Calculated results with some random noise added

[approximate HSE06] monoclinic HfO2 [P21/c], C_O-W_Hf pair (remark: C_O–W_Hf can rearrange into a lower defect): thermodynamic charge transition level (-2/-3) from the valence band = 5.43 eV